crystal	symmetry	system	theory	remark	result
Zr6Sb2PCl6	Pmmm	(120) surface	ML-r²SCAN	-	surface energy 0.21 J m⁻²
amorphous Ca49La17Hf34	-	-	ML-r²SCAN	a learned potential made the glass	density 4.94 g cm⁻³